Estimates, from a fitted model

Near room temperature, the ML-estimated volume per atom of As₂S₅Si is 25 Å³ per atom. Near room temperature, the ML-estimated volume per atom of Cs₂FH₁₃SeTe₁₇ is 26 Å³ per atom. Near room temperature, the ML-estimated volume per atom of CuBiPtO3 is 14.1 Å³ per atom. Near room temperature, the ML-estimated volume per atom of Zn2BiH8ClO11 is 10.5 Å³ per atom.